Rough figures, taken from calculations and perturbed at random

m-hafnium oxide, Y$_\text{Hf}$–Mg$_\text{Hf}$ center by approximate HSE06 -> binding energy (positive if they attract) (Mg_Hf(-2) + Y_Hf(-1) → Mg_Hf–Y_Hf(-3)) -0.46 eV